- Ba2LaSbO6 in R-3, Si on Sb's site, in the growth that favours it most: ML-r²SCAN with HSE06 band edges (remark: further charges may be stable) defect formation enthalpy with the Fermi energy at midgap 1.9 eV
- BaTi$_5$O$_{11}$ in P2$_1$/c, point defect $\mathrm{K_{Ba}}$, Δμ at the growth limit of lowest defect ΔH$_f$: ML-r²SCAN with HSE06 band edges (remark: further charges may be stable) defect formation enthalpy with the Fermi energy at midgap 0.4 eV
- MgHfO$_3$ in Pc, point defect $\mathrm{Cu_{i}}$: an ML model of the study of a defect (r²SCAN, against HSE06's band edges) (remark: further charges may be stable) formation energy of the defect with the Fermi level at mid-gap, under growth conditions that favour it 3.3 eV
- SnGeO$_4$ in I4$_1$md, point defect $\mathrm{Sb_{Ge}}$, Δμ at the growth limit of lowest defect ΔH$_f$: ML-r²SCAN with HSE06 band edges (remark: further charges may be stable) defect formation enthalpy with the Fermi energy at midgap -1.3 eV
- ZnSnN$_2$ in Pna2$_1$, point defect $\mathrm{Al_{Sn}}$: an ML model of the study of a defect (r²SCAN, against HSE06's band edges) (remark: further charges may be stable) formation energy of the defect with the Fermi level at mid-gap, under growth conditions that favour it 1.3 eV
- V$_2$Mo$_3$O$_{14}$ in P2$_1$/m, point defect $\mathrm{O_{i}}$, Δμ at the growth limit of lowest defect ΔH$_f$: ML-r²SCAN with HSE06 band edges (remark: further charges may be stable) defect formation enthalpy with the Fermi energy at midgap 1.9 eV
- InAl7As8 in F-43m, interstitial Al, in the growth that favours it most: ML-r²SCAN with HSE06 band edges (remark: further charges may be stable) defect formation enthalpy with the Fermi energy at midgap 3.3 eV
- AgInTeS in Cc, point defect $\mathrm{Mg_{In}}$, Δμ at the growth limit of lowest defect ΔH$_f$: ML-r²SCAN+rVV10 with HSE06 band edges (remark: further charges may be stable) defect formation enthalpy with the Fermi energy at midgap 0.9 eV
- BeSiAsP in Cc, point defect $\mathrm{Cu_{Be}}$, Δμ at the growth limit of lowest defect ΔH$_f$: ML-r²SCAN with HSE06 band edges (remark: further charges may be stable) defect formation enthalpy with the Fermi energy at midgap 0.6 eV
- CdIn$_4$As$_4$S in R3m, point defect $\mathrm{Li_{Cd}}$, Δμ at the growth limit of lowest defect ΔH$_f$: ML-r²SCAN+rVV10 with HSE06 band edges (remark: further charges may be stable) defect formation enthalpy with the Fermi energy at midgap 0.6 eV
- MgGa4Sb4S in R3m, Ga vacancy, in the growth that favours it most: ML-r²SCAN+rVV10 with HSE06 band edges (remark: further charges may be stable) defect formation enthalpy with the Fermi energy at midgap 1.5 eV
- Li$_3$TlF$_6$ in P2$_1$/c, point defect $\mathrm{H_{i}}$, Δμ at the growth limit of lowest defect ΔH$_f$: ML-r²SCAN with HSE06 band edges (remark: further charges may be stable) defect formation enthalpy with the Fermi energy at midgap 0.1 eV
- SrGa$_2$O$_4$ in Pnma, point defect $\mathrm{V_{Sr}}$: an ML model of the study of a defect (r²SCAN, against HSE06's band edges, with one trapped carrier's self-interaction removed) (remark: further charges may be stable) formation energy of the defect with the Fermi level at mid-gap, under growth conditions that favour it 0.5 eV
- SrIn2P2 in R-3m, Sr vacancy, in the growth that favours it most: ML-r²SCAN+rVV10 with HSE06 band edges (remark: further charges may be stable) defect formation enthalpy with the Fermi energy at midgap 0.5 eV
- TaZn2P3 in Cmc21, interstitial N: an ML model of the study of a defect (r²SCAN, against HSE06's band edges) (remark: further charges may be stable) formation energy of the defect with the Fermi level at mid-gap, under growth conditions that favour it 2.6 eV
- Ag$_2$MgSiSe$_3$S in Cm, point defect $\mathrm{O_{Ag}}$, Δμ at the growth limit of lowest defect ΔH$_f$: ML-r²SCAN with HSE06 band edges (remark: further charges may be stable) defect formation enthalpy with the Fermi energy at midgap 2.0 eV
- Al$_2$AsN in I$\bar{4}$2d, point defect $\mathrm{V_{Al}}$, Δμ at the growth limit of lowest defect ΔH$_f$: ML-r²SCAN+rVV10 with HSE06 band edges (remark: further charges may be stable) defect formation enthalpy with the Fermi energy at midgap 4.8 eV
- Cu$_2$CdSiTe$_4$ in I$\bar{4}$2m, point defect $\mathrm{As_{Te}}$, Δμ at the growth limit of lowest defect ΔH$_f$: ML-r²SCAN+rVV10 with HSE06 band edges (remark: further charges may be stable) defect formation enthalpy with the Fermi energy at midgap 0.6 eV
- InAl$_2$N$_3$ in Cc, point defect $\mathrm{H_{i}}$: an ML model of the study of a defect (r²SCAN, against HSE06's band edges) (remark: further charges may be stable) formation energy of the defect with the Fermi level at mid-gap, under growth conditions that favour it 1.1 eV
- Sc$_3$Ga$_5$O$_{12}$ in Ia$\bar{3}$d, point defect $\mathrm{H_{i}}$, Δμ at the growth limit of lowest defect ΔH$_f$: ML-r²SCAN with HSE06 band edges (remark: further charges may be stable) defect formation enthalpy with the Fermi energy at midgap 0.8 eV
- Sb$_3$Al$_5$O$_{12}$ in Ia$\bar{3}$d, point defect $\mathrm{Na_{i}}$: an ML model of the study of a defect (r²SCAN, against HSE06's band edges, with one trapped carrier's self-interaction removed) (remark: further charges may be stable) formation energy of the defect with the Fermi level at mid-gap, under growth conditions that favour it 3.5 eV
- KCu4GeW4S13 in I-42m, Sb on Ge's site, in the growth that favours it most: ML-r²SCAN with HSE06 band edges (remark: further charges may be stable) defect formation enthalpy with the Fermi energy at midgap 1.0 eV
- ZnTa2O6 in P42/mnm, Au on Zn's site, in the growth that favours it most: ML-r²SCAN with HSE06 band edges (remark: further charges may be stable) defect formation enthalpy with the Fermi energy at midgap 1.5 eV
- ZnIn$_2$GeAs$_4$ in I$\bar{4}$2m, point defect $\mathrm{C_{As}}$, Δμ at the growth limit of lowest defect ΔH$_f$: ML-r²SCAN+rVV10 with HSE06 band edges (remark: further charges may be stable) defect formation enthalpy with the Fermi energy at midgap 2.6 eV